Estimates, from a fitted model

For the model, Sr2WReO6 gets an ML-estimated bulk modulus of 155 GPa.
For the model, Sr11La3Sb6P4 gets an ML-estimated bulk modulus of 44.2 GPa.